Machine-learning estimates, not calculations

Calculations on a La–Ga defect pair (La_{Y}–Ga_{O}) in cubic Y2O3 (Ia-3) with ML-estimated HSE06 hybrid DFT (remark: shallow levels aren't counted) yield a transition level above valence band (0/-1) of 3.53 eV.

With ML-HSE06 hybrid DFT, we obtain for an O–Mg defect pair (O_{i}–Mg_{Si}) in quartz (SiO2) (P3_221) (remark: shallow levels aren't counted) a transition level above valence band (+2/+1) of 0.98 eV.

Calculations on C on O's site next to a vacancy of Mg in MgO (Fm-3m) with ML-HSE06 hybrid DFT (remark: shallow levels aren't counted) yield a transition level above valence band (-1/-2) of 3.76 eV.

Calculations on B on Al's site next to interstitial Na in wurtzite AlN (P63mc) with surrogate HSE06 hybrid DFT (remark: shallow levels aren't counted) yield a transition level above valence band (+2/+1) of 0.12 eV.